Estimates, from a fitted model

For each compound: ML-estimated band gap [eV]; ML-estimated Debye characteristic temperature [K]
LiLa$_{2}$AsO$_{6}$ (P2$_{1}$/c, No. 14) is 4.78, 449
Ag$_{0.92}$Cu$_{0.08}$AlTe$_{2}$ is 2.22, 188
Nb1.6Ta0.4Bi2PbO9 is 3.01, 328
LiPr2CrO6 is 1.01, 417
SrLi4Sn3Se9 (R3) is 1.84, 205
Rb3In2Br9 is 3.43, 126
Zn$_{2}$ZrO$_{3}$ (P6$_{3}$/mmc, No. 194) is 3.06, 417
Co2Cu6SnS8 (P-4m2) is 0.84, 310
Mg$_{0.975}$Al$_{0.016}$Si$_{1.13}$O$_{2.871}$ (R$\bar{3}$, No. 148) is 8.17, 867
Zn$_{0.66}$Cd$_{0.44}$Cu$_{1.85}$SnTe$_{0.5}$S$_{3.6}$ is 1.32, 269
NaErGeS$_{4}$ is 3.03, 250
Cs1.97K0.03AgBiBr6 is 2.14, 137
InSb$_{0.87}$As$_{0.13}$ is 0.13, 210
Ca$_{0.1}$Sr$_{0.9}$ZnO$_{2}$ (Pnma, No. 62) is 3.87, 409
SrAg2SnSe4 is 1.23, 164
Cs1.9K0.1P2PdSe6 is 1.65, 133
Ba$_{2}$Sb$_{2}$S$_{3}$O$_{2}$ is 2.40, 214
KRbSn$_{2}$Hg$_{3}$Se$_{8}$ is 1.87, 136
SrGa$_{2}$As$_{2}$ is 0.74, 292
TeP is 1.15, 195
NiN$_{2}$H$_{6}$F$_{0.2}$Cl$_{1.8}$ is 3.61, 364
KBa2Nb3O10 is 3.28, 402
Lu(GaSe2)3 is 2.23, 219
Cs$_{2}$BaSi$_{3}$Se$_{8}$ is 2.93, 154